Machine-learning estimates, not calculations

Within ML-r²SCAN+rVV10, the NbO(100) (Pm-3m)/BaTiO3(110) (P4mm) interface (remark: this method failed a lab check: work of separation) is found to have a work of separation of 1.82 J m-2.